According to ML-r2SCAN, the (0001) surface plane of Hf₃Al₄C₆ (No. 166) has a scalar surface stress ½ Tr f (positive if tensile) of 2.6 N/m. According to ML-r2SCAN shifted to the HSE06 gap, NaLa₂NbO₆ (No. 12) has a static refractive index n(0) of 2.0. According to ML-r2SCAN+rVV10, a P-31m CdAs₂O₆ (10-10)/P4₂/mnm TiO₂ (110) junction has a shortest nearest-neighbour distance across the interface of 1.9 Å. According to ML-r2SCAN, CaGa₂Sb₂O₇ (No. 155) has a 12 component of the elastic stiffness tensor in Voigt notation of 68 GPa. According to ML-r2SCAN+rVV10 with HSE06 band edges, P4/mmm MnIr (110)/Fmmm Cs₂P₃ (111), coincidence cell 2 (remark: this method failed a lab check) has a p-type SBH of 0.6 eV. At the ML-r2SCAN level, Lu₂VO₄(PO₄) (No. 119) shows an elastic anisotropy (universal index) of 2.1. According to ML-r2SCAN+U, the (01-12) surface plane of InCrF₆ (No. 148) has an occupied surface-state energy relative to the VBM of 0.8 eV. According to ML-r2SCAN, Ba2LaS3 (Immm) has a F_vib including zero-point energy at 298 K of -34 meV per atom.